formula	space group	method	B0 [GPa]
Al3Cu6La6Ti5	Cmcm	ML-r²SCAN	66